crystal  functional  remark  result
IrSn2/Ge(110) Schottky contact  ML-r2SCAN with HSE06 band edges  this method failed a lab check  electron barrier 0.67 eV
BaZrxSn1−xO3 (x = 0.75)/BaxPb1−xSnO3 (x = 0.5) heterojunction on BaSnO3(001)  an ML model of a dielectric-dependent hybrid with spin–orbit coupling  this method failed a lab check  hole barrier from the first layer into the second -0.30 eV
Li/ZnO(0001) Schottky contact  ML-r2SCAN with HSE06 band edges  this method failed a lab check  electron barrier -0.42 eV
In2O3–WO3–TeO2 glass (35.1 mol% In2O3, 45.9 mol% WO3, 18.9 mol% TeO2)  ML-r2SCAN+rVV10  a learned potential made the glass  formation energy -1.94 eV/atom